1. amorphous Ge0.51Al0.31Y0.14La0.04OxNy (N/(N+O) = 0.11): ML-r2SCAN (remark: a learned potential made the glass) energy of formation per atom -2.5 eV atom⁻¹
2. amorphous Al0.63Si0.37O1.685: ML-r2SCAN (remark: a learned potential made the glass) energy of formation per atom -3.0 eV atom⁻¹
3. amorphous Si76Mg14Zr10 oxide: ML-r2SCAN (remark: a learned potential made the glass) energy of formation per atom -3.0 eV atom⁻¹
4. amorphous Si0.51Sc0.26Al0.23O1.755: ML-r2SCAN (remark: a learned potential made the glass) energy of formation per atom -3.1 eV atom⁻¹
5. amorphous As15S79Si6: ML-r2SCAN+D3 (remark: a learned potential made the glass) energy of formation per atom -0.1 eV atom⁻¹
6. amorphous Al83Mg17 oxide: ML-r2SCAN (remark: a learned potential made the glass) energy of formation per atom -3.1 eV atom⁻¹
7. amorphous As20Ge15Sb5Se60: ML-r2SCAN+D3 (remark: a learned potential made the glass) energy of formation per atom -0.1 eV atom⁻¹
8. amorphous S64Sb21Si15: ML-r2SCAN+D3 (remark: a learned potential made the glass) energy of formation per atom -0.4 eV atom⁻¹
9. amorphous As44Ga6Se29S21: ML-r2SCAN+D3 (remark: a learned potential made the glass) energy of formation per atom -0.1 eV atom⁻¹
10. amorphous Sr51Si40Y9 oxynitride with 20% N: ML-r2SCAN (remark: a learned potential made the glass) energy of formation per atom -2.8 eV atom⁻¹
11. amorphous As10Ge23Se49Si18: ML-r2SCAN+D3 (remark: a learned potential made the glass) energy of formation per atom -0.2 eV atom⁻¹
12. amorphous La82S18 oxide: ML-r2SCAN (remark: a learned potential made the glass) energy of formation per atom -3.3 eV atom⁻¹